1. selenium trioxide in No. 182: ML-DFT-r2SCAN ab-plane effective electron mass 0.46 m0
2. AlO<sub>6</sub>SbSn in No. 163: ML-DFT-r2SCAN ab-plane effective electron mass 0.274 m0
3. DyOSi<sub>3</sub> in No. 164: ML-r2SCAN+rVV10 ab-plane effective electron mass 0.39 m0
4. Na<sub>3</sub>LiCl<sub>4</sub> (sodium lithium chloride) in No. 139: ML-DFT-r2SCAN ab-plane effective electron mass 0.41 m0
5. Li2BaGeSe4 in I-42m: ML-r2SCAN+rVV10 ab-plane effective electron mass 0.44 m0
6. Cs<sub>3</sub>Ag<sub>2</sub>PuCl<sub>9</sub> (cesium silver plutonium chloride) in No. 164: ML-r2SCAN+rVV10 ab-plane effective electron mass 8.3 m0
7. GeLaSe<sub>3</sub> in No. 84: ML-DFT-r2SCAN ab-plane effective electron mass 1.03 m0
8. As<sub>2</sub>GeK<sub>4</sub> in No. 166: ML-r2SCAN+rVV10 ab-plane effective electron mass 0.60 m0